Estimates, from a fitted model

For each compound: ML-estimated band gap [electron-volts]; ML-estimated bulk modulus [GPa]; ML-estimated thermal conductivity κ [W/(m K)]
Cs3Fe3Hg2O8: 2.3 47.1 1.68
TiO0.06S1.94: 0.76 45.4 4.80
rhombohedral Li0.25Ag0.75ScS2 [R-3m, no. 166]: 2.0 72 1.25
Al0.77B0.23N: 6.0 223 15.9
Ge0.32Sn0.68S: 1.3 37.7 0.95
NiAuS: 0.65 94 3.78
Cr0.1W0.9Sn3O6: 2.3 27.7 2.29
Ho0.8Lu0.2VO4: 3.7 138 6.7
ordered Zn0.5Cd0.5H4Br2O2: 4.8 19.4 1.07
Zn3In2S2: 1.1 51 2.15
KAgS0.4Mo0.6O4: 3.1 40.1 0.71
Cs2CeAs2S7: 2.0 17.7 0.72
BP0.65Bi0.35: 1.4 137 71
Ga2S2.94Te0.06: 2.9 45.0 2.19
Lu5BiS9: 1.7 68 1.10
Lu0.1Tm0.9VO4: 3.7 141 6.7